YAl7N8 (Cm), C on N's site by an ML model of the study of a defect (r²SCAN, against HSE06's band edges) (remark: further charges may be stable) => defect's formation energy in mid-gap, under the growth that favours it 1.2 eV
arsenopyrite iron arsenic sulfide(100) surface, from the bulk band edges by ML-DFT (r2SCAN) => ionization potential 5.4 eV
beta-MgC₂O₄·2H₂O (Fddd, No. 70) by ML-DFT (r2SCAN) => electronic permittivity by r2SCAN 2.3
a-H₄₉Te₅₁ (1.923 g/cc) by ML-r²SCAN+rVV10 (remark: a learned potential made the glass) => Young's modulus 29 GPa